Values estimated by a neural network (not calculations)

* a-Hf-Al-Ta-O (cation ratio Hf:Al:Ta = 50:42:8): ML-DFT (r2SCAN) (remark: a learned potential made the glass) ε_s 15.0
* a-(Ti₀.₈Si₀.₂)O₂: ML-DFT (r2SCAN) (remark: a learned potential made the glass) ε_s 20.3
* amorphous Si73Ca18Co9 oxynitride with 27% N: ML-DFT (r2SCAN) (remark: a learned potential made the glass) ε_s 7.5
* a-Si₃₃Ge₂.₅O₅₁.₆N₁₂.₉: ML-DFT (r2SCAN) (remark: a learned potential made the glass) ε_s 4.78
* a-SiN₀.₃₅₁ (2.450 g/cc): ML-DFT (r2SCAN) (remark: a learned potential made the glass) ε_s 14.7
* amorphous Zr49Pb37Ge14 oxide: ML-DFT (r2SCAN) (remark: a learned potential made the glass) ε_s 20.2
* amorphous germanium-silicon-sulfur (18 at.% Ge, 64 at.% Si and 18 at.% S): ML-DFT (r2SCAN) (remark: a learned potential made the glass) ε_s 13.9
* a-Al₂₂.₃Mg₁₄.₉Hf₉.₃O₂₆.₈N₂₆.₈: ML-DFT (r2SCAN) (remark: a learned potential made the glass) ε_s 12.8
* a-Al-Hf-O (cation ratio Al:Hf = 69:31): ML-DFT (r2SCAN) (remark: a learned potential made the glass) ε_s 11.9
* a-(Ti₀.₄₇Zr₀.₄₁Si₀.₁₂)O₂: ML-DFT (r2SCAN) (remark: a learned potential made the glass) ε_s 22.0
* amorphous Al51Hf37La12 oxide: ML-DFT (r2SCAN) (remark: a learned potential made the glass) ε_s 14.7
* a-Al₂₂.₉Zr₈.₂Ga₅.₃Si₄.₅O₄₂N₁₇.₁: ML-DFT (r2SCAN) (remark: a learned potential made the glass) ε_s 12.3
* a-Zr-Hf-Y-O (cation ratio Zr:Hf:Y = 58:23:19): ML-DFT (r2SCAN) (remark: a learned potential made the glass) ε_s 22.1
* a-Si₃₄.₁Bi₃.₄O₄₁.₃N₂₁.₃: ML-DFT (r2SCAN) (remark: a learned potential made the glass) ε_s 6.50
* amorphous Si80Y20 oxide: ML-DFT (r2SCAN) (remark: a learned potential made the glass) ε_s 6.02
* amorphous B53Zr47 oxynitride with 50% N: ML-DFT (r2SCAN) (remark: a learned potential made the glass) ε_s 16.3